## junction between SrSnO3 and BiScO3 on a (001) KNbO3 substrate
an ML model of a dielectric-dependent hybrid+SOC results
remark: this method failed a lab check
CBO (BiScO3 relative to SrSnO3): 0.57 eV

## Ce(111)/B-type pentoxide-structured Ta2O5(110) interface
ML-r2SCAN+rVV10 with HSE06 band edges results
Schottky barrier height for electrons: 0.68 eV

## HfSi2O8 (P2_13)
ML-r2SCAN+U results
estimated band gap: 4.54 eV

## TcSb (P213), (110) surface, from the bulk band edges
ML-HSE06 hybrid DFT results
E_vac − E_VBM: 4.99 eV

## amorphous Ta47Ba36Zr17 oxide
ML-r2SCAN+rVV10 results
remark: a learned potential made the glass
formation energy per atom: -3.31 eV atom⁻¹

## Al3Fe2H5O10 (Cm)
ML-r2SCAN, quasi-harmonic to first order results
mean linear thermal expansion coefficient at room temperature from r2SCAN: 7.5 ppm/°C

## Ca3Pb2O7 (Cmc2_1), (010) facet, from the bulk band edges
ML-HSE06 hybrid DFT results
E_vac − E_VBM: 7.02 eV

## BaSrMgTeO6 (F-43m), 300 K
ML-r2SCAN meta-GGA results
kL (no isotope scattering): 2.94 W/(m·K)

## manganese(III) fluoride (P4_2/mnm)
ML-r2SCAN+U results
effective mass (holes): 2.20 m0

## Ni13Al2 (P-1)
ML-HSE06 hybrid DFT results
estimated band gap: 0.00 eV

## amorphous P0.8Ga0.2O2.3 on monolayer MoTe2
ML-r2SCAN with hybrid band edges results
remark: a learned potential made the glass; this method failed a lab check
CBO (P0.8Ga0.2O2.3 relative to MoTe2): 1.74 eV

## La2LiO3 (P-3m1)
ML-r2SCAN meta-GGA results
resistivity ρ at 300 K: 83 uOhm cm

## CdS(000-1)–ZrIr2 interface
ML-r2SCAN with HSE06 band edges results
remark: this method failed a lab check
Schottky barrier height for electrons: 0.33 eV

## amorphous SiO2/HfO2 interface modified by an oxide layer of 75 at.% La and 25 at.% Sn on a cation basis
ML-r2SCAN meta-GGA results
remark: a learned potential made the glass; this method failed a lab check; the HfO2 is largely crystalline
Vt shift: -0.525 V

## Y7Co4InGe12 (P4/m), (100) facet
ML-r2SCAN meta-GGA results
surface energy σ: 1.26 J/m^2

## BaCdSnTe4 (Ama2)
ML-HSE06 with spin-orbit coupling where it matters, averaged at 300 K, over all directions results
average hole effective mass (HSE06): 0.61 m0

## ScBiSi (Pnma), (101) facet
ML-RPBE results
O adsorption energy (RPBE): -1.41 eV

## Rh(001) on BaWO4(101) (scheelite structure)
ML-r2SCAN+rVV10 results
remark: this method failed a lab check
work of separation: 0.78 J/m^2

## Ti4Hg2C3 (P-3m1), neutral missing titanium atom, Ti-rich growth conditions
ML-r2SCAN meta-GGA results
energy of formation: 4.77 eV

## glassy La0.66Si0.29Ti0.05Ox
an ML model of a learned potential results
mass density: 5.24 g/cc

## LuRuC2 (P63/mmc), (20-21) surface
ML-r2SCAN meta-GGA results
surface energy σ: 1.85 J/m^2

## glassy Ti0.46Hf0.4Zn0.14Ox
ML-r2SCAN meta-GGA results
remark: a learned potential made the glass
static dielectric constant: 23.1

## Hf3Be4C5 (R-3m)
ML-r2SCAN meta-GGA results
bulk modulus: 233 GPa

## crystalline Ti3HfN4 on amorphous ZrO2
ML-r2SCAN meta-GGA results
remark: a learned potential made the glass; this method failed a lab check
EWF: 3.60 eV